# A fitted model's guesses for real and hypothetical materials (not first-principles results)

We ran ML-DFT-r2SCAN on K3Sr2RuO6 [C2/m] and found that its static permittivity is 12.